Surrogate-model predictions

estimated HSE06 predicts that interstitial N neighboring interstitial Cr in rhombohedral perovskite LaAlO$_3$ has a binding energy (positive if they attract) (Cr_i(+3) + N_i(+2) → Cr_i–N_i(+5)) of -0.45 eV. ML-estimated HSE06 predicts that a native Si interstitial neighboring a substitutional P impurity in c-Si (remark: shallow levels aren't counted) has a transition level below conduction band (+1/0) of 0.7 eV. surrogate HSE06 predicts that a Cl-for-S substitution neighboring an As-for-Mo substitution in 2H-MoS$_2$ (P6$_3$/mmc) (remark: shallow levels aren't counted) has a transition level above valence band (0/-1) of 1.34 eV. ML-predicted HSE06 gives a Sc-for-Ga substitution neighboring an As-for-In substitution in InGaZnO$_4$ (P2/m) (an ordered alloy) a binding energy (positive if they attract) (As_In(0) + Sc_Ga(0) → As_In–Sc_Ga(0)) of 0.18 eV. ML-predicted r²SCAN gives Se interstitial migration in orthorhombic Si$_2$N$_2$O (doubly positive) a migration barrier of 0.93 eV. estimated HSE06 predicts that interstitial Be neighboring a Ga-for-O substitution in HfSiO$_4$ (I4$_1$/amd) has a binding energy (positive if they attract) (between neutral defects) of 4.32 eV. ML-HSE06 gives vacancy-assisted diffusion of substitutional Re on Cd sites in zincblende CdTe (triply positive) a migration barrier of 2.04 eV. ML-predicted HSE06 gives a Ta-for-W substitution neighboring a Nb-for-W substitution in 2H-WSe$_2$ (remark: shallow levels aren't counted) a transition level above valence band (-1/-2) of 0.4 eV. estimated r²SCAN predicts that Pt interstitial migration in wurtzite ZnO (doubly positive) has a migration barrier of 1.16 eV. surrogate r²SCAN gives Pd interstitial migration in zincblende GaAs (net charge 0) a migration barrier of 0.3 eV. estimated HSE06 gives interstitial K neighboring an Al-for-Hf substitution in polar orthorhombic HfO$_2$ (Pca2$_1$) a binding energy (positive if they attract) (Al_Hf(-1) + K_i(+1) → Al_Hf–K_i(0)) of 0.94 eV. ML-HSE06 gives a Ge-for-Si substitution neighboring a Br-for-Si substitution in 4H-SiC (remark: shallow levels aren't counted) a transition level above valence band (+1/0) of 2.32 eV. surrogate HSE06 predicts that a Te-for-O substitution neighboring a B-for-Si substitution in alpha-quartz SiO$_2$ (P3$_2$21) has a binding energy (positive if they attract) (B_Si(0) + Te_O(0) → B_Si–Te_O(0)) of 3.08 eV. ML-HSE06 predicts that a Mg-for-Ti substitution neighboring a B-for-Ti substitution in rutile TiO$_2$ (P4$_2$/mnm) (remark: shallow levels aren't counted) has a transition level below conduction band (+1/0) of 2.92 eV. ML-predicted r²SCAN gives As interstitial migration in garnet Y$_3$Al$_5$O$_{12}$ (singly negative) a migration barrier of 0.72 eV. ML-estimated HSE06 predicts that As on Sc's site next to Be on Sc's site in cubic Sc2O3 (Ia-3) has a binding energy (positive if they attract) (As_Sc(+2) + Be_Sc(+1) → As_Sc–Be_Sc(+3)) of 0.43 eV. ML-r²SCAN gives vacancy-assisted diffusion of substitutional I on S sites in zincblende ZnS (singly positive) a migration barrier of 2.72 eV. ML-estimated HSE06 gives C on O's site next to interstitial O in α-Al2O3 (R-3c) (remark: shallow levels aren't counted) a transition level above valence band (-2/-4) of 5.59 eV. ML-predicted HSE06 predicts that Cd on In's site next to W on In's site in zinc-blende InP (F-43m) has a binding energy (positive if they attract) (Fermi level at mid-gap) of 0.62 eV. ML-predicted HSE06 gives interstitial F neighboring a substitutional Be impurity in cubic diamond (C) (remark: shallow levels aren't counted) a transition level below conduction band (-2/-3) of 0.83 eV. surrogate HSE06 gives a native N interstitial neighboring a Hf-for-Ga substitution in wurtzite GaN (P6$_3$mc) a binding energy (positive if they attract) (between neutral defects) of 2.07 eV. ML-HSE06 predicts that a missing Hf atom neighboring a La-for-Zr substitution in HfZrO$_4$ (Pc) (an ordered alloy) has a binding energy (positive if they attract) (La_Zr(-1) + v_Hf(-2) → La_Zr–v_Hf(-3)) of 0.61 eV. ML-estimated r²SCAN gives vanadium interstitial migration in α-quartz GeO$_2$ (net charge +5) a migration barrier of 1.33 eV. surrogate HSE06 predicts that Zr on B's site next to interstitial Co in cubic BAs (F-43m) has a binding energy (positive if they attract) (Zr_B(+1) + Co_i(0) + e⁻ → Zr_B–Co_i(0)) of 0.41 eV.